Estimates from a network trained on simulations for materials that may not exist (not simulated directly).

We ran ML-HSE06 + spin-orbit coupling on the AlxGa1−xAs (x = 0.0625)/AlP interface, pseudomorphic on GaAs(001) (remark: this method failed a lab check) and found that its band offset VBM(Al0.0625Ga0.9375As) − VBM(AlP) is 0.89 eV.

We ran ML-HSE06 + spin-orbit coupling on the In0.125Al0.625Ga0.25As0.4375P0.5625/GaAs1−xPx (x = 0.75) interface, pseudomorphic on GaAs(001) (remark: this method failed a lab check) and found that its band offset VBM(In0.125Al0.625Ga0.25As0.4375P0.5625) − VBM(GaAs0.25P0.75) is -0.36 eV.

When In0.0625Ga0.9375Sb/In0.6875Ga0.3125As0.5P0.5 on GaSb(001) is calculated with ML-HSE06 + spin-orbit coupling (remark: this method failed a lab check), the band offset VBM(In0.0625Ga0.9375Sb) − VBM(In0.6875Ga0.3125As0.5P0.5) is 0.57 eV.

When the Si1−xGex (x = 0.5)/ZnxCd1−xSe (x = 0.8125) interface, pseudomorphic on Si(001) is calculated with ML-HSE06 + spin-orbit coupling (remark: this method failed a lab check), the band offset VBM(Si0.5Ge0.5) − VBM(Zn0.8125Cd0.1875Se) is 0.93 eV.

We ran ML-HSE06 + spin-orbit coupling on the InxGa1−xAs (x = 0.125)/AlAs1−xPx (x = 0.1875) interface, pseudomorphic on GaAs(001) (remark: this method failed a lab check) and found that its band offset VBM(In0.125Ga0.875As) − VBM(AlAs0.8125P0.1875) is 0.71 eV.

We ran ML-HSE06 + spin-orbit coupling on In0.1875Ga0.8125P0.8125Sb0.1875/Al0.0625Ga0.9375As0.875Sb0.125 on InAs(001) (remark: this method failed a lab check) and found that its band offset VBM(In0.1875Ga0.8125P0.8125Sb0.1875) − VBM(Al0.0625Ga0.9375As0.875Sb0.125) is -0.09 eV.

We ran ML-HSE06 + spin-orbit coupling on the MgSe1−xTex (x = 0.25)/In0.75Al0.25As0.0625Sb0.9375 interface, pseudomorphic on Zn0.875Mg0.125Te(001) (remark: this method failed a lab check) and found that its band offset VBM(MgSe0.75Te0.25) − VBM(In0.75Al0.25As0.0625Sb0.9375) is -1.99 eV.

We ran ML-HSE06 + spin-orbit coupling on Al0.25Ga0.75As0.6875P0.3125/In0.9375Al0.0625P on In0.375Al0.625As(001) (remark: this method failed a lab check) and found that its band offset VBM(Al0.25Ga0.75As0.6875P0.3125) − VBM(In0.9375Al0.0625P) is 0.39 eV.